Neural-network predictions for possibly hypothetical materials.

| Crystal | Symmetry | Theory | RI |
|---|---|---|---|
| InZn₃LiS₅ | I-4, No. 82 | ML-r2SCAN and r2SCAN+rVV10 | 2.26 |